ML estimates for known or invented materials (not calculations).

When the (011) surface plane of YMgAuO3 (P2_1/c, no. 14) is calculated with ML-r²SCAN, the VBM depth below vacuum is 5.03 eV.
When the (001) surface of BeSn2F6 (P-1) is calculated with ML-r2SCAN+rVV10, the VBM depth below vacuum is 6.58 eV.
We ran ML-r²SCAN on the (110) surface plane of lead(II) zirconate (Pm-3m, no. 221) and found that its VBM depth below vacuum is 5.95 eV.
When the (10-2) surface plane of SrMgScF7 (P2_1/c, no. 14) is calculated with ML-r2SCAN+U, the VBM depth below vacuum is 9.05 eV.
When the (101) surface plane of Rb2SiS3 (C2/m, no. 12) is calculated with ML-r2SCAN+rVV10, the VBM depth below vacuum is 4.59 eV.
We ran ML-r²SCAN on the (10-11) surface plane of Ba3P2O8 (P-3m1, no. 164) and found that its VBM depth below vacuum is 4.61 eV.
When the (001) surface plane of TiW2O8 (C2/c, no. 15) is calculated with ML-r²SCAN, the VBM depth below vacuum is 8.76 eV.
We ran ML-r2SCAN+rVV10 on the (100) surface plane of K2SrSnTe4 (I-42m, no. 121) and found that its VBM depth below vacuum is 5.68 eV.
We ran ML-r2SCAN+rVV10 on the (101) surface plane of bis(pentafluorophenyl)tellurium (P2_1, no. 4) and found that its VBM depth below vacuum is 6.47 eV.
We ran ML-r²SCAN on the (10-11) surface plane of RbSnAs (P6_3mc, no. 186) and found that its VBM depth below vacuum is 2.89 eV.
We ran ML-r2SCAN+rVV10 on the (110) surface plane of Tl2CdSnSe4 (I-42m, no. 121) and found that its VBM depth below vacuum is 4.71 eV.
When the (10-11) surface plane of NaLi2Sc4Rh5F30 (P-3, no. 147) is calculated with ML-r²SCAN, the VBM depth below vacuum is 6.58 eV.
When the (0001) surface of PbGeO4 (P3121) is calculated with ML-r²SCAN, the VBM depth below vacuum is 8.21 eV.
When the (0001) surface plane of Cu2Mg11S12 (R-3m, no. 166) is calculated with ML-r²SCAN, the VBM depth below vacuum is 5.28 eV.
When the (311) surface of CdAl2O4 (Fd-3m) is calculated with ML-PBEsol, the VBM depth below vacuum is 5.42 eV.
When the (11-20) surface of BeReON2H (R3m) is calculated with ML-r2SCAN+rVV10, the VBM depth below vacuum is 4.82 eV.
We ran ML-r2SCAN+rVV10 on the (301) surface plane of FrNiPS4 (I4/mcm, no. 140) and found that its VBM depth below vacuum is 4.64 eV.
We ran ML-r²SCAN on the (001) surface plane of KCaSI (Pnma, no. 62) and found that its VBM depth below vacuum is 5.25 eV.
When the (116) surface of MgMn2O4 (I41/amd) is calculated with ML-r²SCAN, the VBM depth below vacuum is 4.88 eV.
When the (104) surface plane of Mg3HfO5 (Pmc2_1, no. 26) is calculated with ML-r²SCAN, the VBM depth below vacuum is 5.68 eV.
When the (110) surface plane of CeFe4Sb12 skutterudite is calculated with ML-r²SCAN, the VBM depth below vacuum is 4.66 eV.
When the (131) surface plane of Li2Mg2Te3 (Cmcm, no. 63) is calculated with ML-r2SCAN+D4, the VBM depth below vacuum is 5.53 eV.
When the (100) surface plane of LaP3N6 (Pbca, no. 61) is calculated with ML-r2SCAN+rVV10, the VBM depth below vacuum is 5.65 eV.
When the (111) surface plane of rubidium aluminate (Fd-3m, no. 227) is calculated with ML-r²SCAN, the VBM depth below vacuum is 3.32 eV.